Estimates for ideal, clean interfaces

Cmc21 Ca3Ti2O7(100) on I4/mmm BaO2(001) by surrogate r²SCAN+rVV10 => work of separation per unit area 1.32 J m-2
hexagonal NiSb(0001) deposited on hexagonal Zr5Ge3(0001) by surrogate r²SCAN+rVV10 => work of separation per unit area 3.02 J m-2